Estimates, from a fitted model

# ML-estimated Debye temperature [kelvin]; ML-estimated shear modulus [gigapascals]
DyMo4Al8 = 490, 90
Pd8Ge = 250, 44
V0.6Cr1.55Ir5B2 = 340, 120
SrHo2NiO5 = 380, 77
ZrNiAg = 310, 52
NiZrGe = 440, 90
LuGa5Ni (P4/mmm) = 320, 48
TeCl2 (tellurium(II) chloride) (P2_1/c) = 150, 8.0
CaMn2As1.4N0.6 = 320, 44
Sc11Zn2.4Ir1.6 = 330, 37
LaRhAl4Ge2 (P4/mmm) = 370, 52
MoTe1.88Se0.12 = 210, 30
LuSi0.08B1.92Os3 (P6/mmm) = 340, 110
YIO = 220, 24
MgCu4Pt = 300, 50
Mn9S8 = 310, 25
SiBMo = 720, 180
SmSn3Ir (I4/mmm) = 220, 36
Rb2Mn(CO3)2 = 340, 24
Dy3Mg6Fe2V16 = 330, 46
NiIr (Pm-3m) = 380, 130
Zr4Pt2O = 200, 50
CaIn2Au2 = 170, 18
Si3SIr = 410, 71